{"compound": "Ni(111)/rhombohedral oxyfluoride-structured YOF(0001) interface", "method": "ML-r2SCAN+rVV10 with HSE06 band edges", "barrier height ΦBn [eV]": 3.1}